Surrogate-model predictions

a cubic CoGa (110)/monoclinic SrGa4O7 (001) stack was studied in ML-predicted r²SCAN+rVV10 (remark: this method failed a lab check: work of separation), where its ideal work of separation equals 1.38 J/m².

a hexagonal WB2 (0001)/hexagonal ZnS (0001)B stack was studied in ML-predicted r²SCAN+rVV10 (remark: this method failed a lab check: work of separation), where its ideal work of separation equals 2.67 J/m².

a cubic TmAu (111)/cubic Rh (111) stack was studied in ML-predicted r²SCAN+rVV10, where its ideal work of separation equals 3.8 J/m².

Within ML-predicted r²SCAN+rVV10, a cubic LaRh2 (110)/cubic LaNi2 (110) stack is found to have an ideal work of separation of 3.78 J/m².

an orthorhombic HfTe5 (010)/tetragonal Th2N2Te (101) stack was studied in ML-predicted r²SCAN+rVV10 (remark: this method failed a lab check: work of separation), where its ideal work of separation equals 0.52 J/m².

P63/mmc Mg(10-10) on P63/mmc Tl(0001) was studied in ML-predicted r²SCAN+rVV10, where its ideal work of separation equals 1.11 J/m².

P63/mmc Ti2GaN(0001) on I-42m Ag2BaGeS4(100) was studied in ML-predicted r²SCAN+rVV10 (remark: this method failed a lab check: work of separation), where its ideal work of separation equals 2.88 J/m².

Within ML-predicted r²SCAN+rVV10, a hexagonal Zr (10-10)/monoclinic Nb2Se (001) stack is found to have an ideal work of separation of 2.41 J/m².